ML estimates for materials that may not exist:

[ML-r²SCAN+rVV10 with HSE06 band edges] orthorhombic ScSi(010) on orthorhombic OsAs2(001) (remark: this method failed a lab check): n-type Schottky barrier = 0.83 eV
[ML-r²SCAN+rVV10 with HSE06 band edges] tetragonal MoO2(100) on trigonal MgI2(0001) (remark: this method failed a lab check): n-type Schottky barrier = 3.40 eV
[ML-r²SCAN+rVV10 with HSE06 band edges] hexagonal AuSn(10-11) on cubic ScF3(100) (remark: this method failed a lab check): n-type Schottky barrier = 1.86 eV
[ML-r²SCAN+rVV10 with HSE06 band edges] cubic Ir(100) on orthorhombic Na2PtO2(001) (remark: this method failed a lab check): n-type Schottky barrier = 2.41 eV
[ML-r²SCAN+rVV10 with HSE06 band edges] cubic NiAl(110) on orthorhombic InOF(100) (remark: this method failed a lab check): n-type Schottky barrier = -0.37 eV
[ML-r²SCAN+rVV10 with HSE06 band edges] hexagonal VB2(10-12) on orthorhombic YAlO3(001) (remark: this method failed a lab check): n-type Schottky barrier = 3.34 eV
[ML-r²SCAN+rVV10 with HSE06 band edges] hexagonal Zr(0001) on ferroelectric orthorhombic ZrO2(100) (remark: this method failed a lab check): n-type Schottky barrier = 0.96 eV
[ML-r²SCAN+rVV10 with HSE06 band edges] C40 NbGe2(10-10) on tetragonal CuInSe2(110) (remark: this method failed a lab check): n-type Schottky barrier = -0.02 eV
[ML-r²SCAN+rVV10 with HSE06 band edges] TaN(10-11) [P-62m] on monoclinic V2O5(001) (remark: this method failed a lab check): n-type Schottky barrier = 0.26 eV
[ML-r²SCAN+rVV10 with HSE06 band edges] Cmcm YSi(010) on I41/amd HfSiO4(110) (remark: this method failed a lab check): n-type Schottky barrier = 1.50 eV
[ML-r²SCAN+rVV10 with HSE06 band edges] α2-Ti3Al(10-10) on trirutile ZnSb2O6(100) (remark: this method failed a lab check): n-type Schottky barrier = -0.59 eV
[ML-r²SCAN+rVV10 with HSE06 band edges] Fd-3m LiGa(110) on Cmcm YBO3(100) (remark: this method failed a lab check): n-type Schottky barrier = 2.69 eV
[ML-r²SCAN+rVV10 with HSE06 band edges] rock-salt InTe(111) on trigonal Mg3Nb6O11(10-10) (remark: this method failed a lab check): n-type Schottky barrier = 0.59 eV
[ML-r²SCAN+rVV10 with HSE06 band edges] Fm-3m HoTe(100) on Pmc21 AlGaN2(010) [wurtzite (10-10)] (remark: this method failed a lab check; 4f levels left out): n-type Schottky barrier = 1.66 eV
[ML-r²SCAN+rVV10 with HSE06 band edges] α-Pt2Si(112) on cubic Na2Se(110), fit 2 (remark: this method failed a lab check): n-type Schottky barrier = 0.87 eV
[ML-r²SCAN+rVV10 with HSE06 band edges] α2-Ti3Al(0001) on tetragonal SnO(001) (remark: this method failed a lab check): n-type Schottky barrier = -0.14 eV